Machine-learning estimates, not calculations

Q: What does ML-estimated r2SCAN+rVV10 give for the hexagonal Ti5Si3 (10-10)/cubic Pd (111) interface?
A: The work of separation is 5.15 J/m².

Q: What does ML-estimated r2SCAN+rVV10 give for the orthorhombic Cs2S (100)/rhombohedral LaAlO3 (01-12) interface?
A: The work of separation is 1.12 J/m².